Approximate values from a learned model for real and hypothetical materials.

Within ML-r2SCAN+rVV10 with HSE06 band edges, the cubic YSb(100)/orthorhombic Gd3NbO7(010) contact (remark: this method failed a lab check; 4f levels left out) is found to have an n-type barrier height of 1.15 eV. P4/mmm TiAlN2(001) [rock salt (100)] on P63/mmc InGaO3(10-12) was studied in ML-r2SCAN+rVV10 with HSE06 band edges (remark: this method failed a lab check), where its n-type barrier height equals -0.34 eV. the cubic Ir(100)/tetragonal Hg2GeSe4(001) contact was studied in ML-r2SCAN+rVV10 with HSE06 band edges (remark: this method failed a lab check), where its n-type barrier height equals 0.20 eV. the β-Mo2N(001)/TiO2(112) [I41/amd] contact was studied in ML-r2SCAN+rVV10 with HSE06 band edges (remark: this method failed a lab check), where its n-type barrier height equals 0.24 eV.